# A fitted model's guesses for real and hypothetical materials

ML-r2SCAN gives the In_Bi–Bi_In double antisite in monoclinic Bi₃InMo₂O₁₂ (C2/c) (charge: 0) a close anti-site pair energy of 1.45 eV. ML-r2SCAN predicts that the Na_Li–Li_Na double antisite in tetragonal NaLiTe (P4/nmm) (charge: 0) has a close anti-site pair energy of 0.68 eV. ML-r2SCAN gives V and In on each other's sites in VInSe2 (I-42d) (charge: 0) a close anti-site pair energy of 1.56 eV. ML-r2SCAN gives Sn and W on each other's sites in WSn2 (I4/mmm) (charge: 0) a close anti-site pair energy of 3.11 eV. ML-r2SCAN+U predicts that the Co_Ti–Ti_Co double antisite in monoclinic CoTi₂O₂(VO₄)₂ (P2₁/c) (charge: 0) has a close anti-site pair energy of 0.91 eV. ML-r2SCAN predicts that the Ca_As–As_Ca double antisite in monoclinic CaAs₂O₆ (C2/m) (charge: 0) has a close anti-site pair energy of 6.33 eV. ML-r2SCAN gives the Pt_Bi–Bi_Pt double antisite in cubic platinum dibismuthide (Pa3̄) (charge: 0) a close anti-site pair energy of 3.27 eV. ML-r2SCAN gives the Al_Ga–Ga_Al double antisite in orthorhombic GaAl₆ (Cmcm) (charge: 0) a close anti-site pair energy of 0.08 eV. ML-r2SCAN gives the Pt_Pd–Pd_Pt double antisite in tetragonal Pd₁₂Pt₃Ag (P4/mmm) (charge: 0) a close anti-site pair energy of -0.07 eV. ML-r2SCAN gives the Ba_Sc–Sc_Ba double antisite in tetragonal BaSc₂MnO₅ (P4/mbm) (charge: 0) a close anti-site pair energy of 3.69 eV. ML-r2SCAN gives the Tb_Ta–Ta_Tb double antisite in M-terbium orthotantalate (charge: 0) a close anti-site pair energy of 2.66 eV. ML-r2SCAN gives the Ir_Ca–Ca_Ir double antisite in cubic CaIr₂ (Fd3̄m) (charge: 0) a close anti-site pair energy of 3.58 eV. ML-r2SCAN+rVV10 gives the Cd_Hg–Hg_Cd double antisite in tetragonal HgCd₃Te₄ (P4̄m2) (charge: 0) a close anti-site pair energy of -0.02 eV. ML-r2SCAN gives the In_Y–Y_In double antisite in orthorhombic Y₇In₃C₂ (Cmmm) (charge: 0) a close anti-site pair energy of 3.31 eV. ML-r2SCAN predicts that the Mo_Sr–Sr_Mo double antisite in triclinic strontium molybdate(VI) (P1̄) (charge: 0) has a close anti-site pair energy of 6.15 eV. ML-r2SCAN gives the Bi_In–In_Bi double antisite in orthorhombic Ba₄BiInO₈ (Cmmm) (charge: 0) a close anti-site pair energy of 0.53 eV.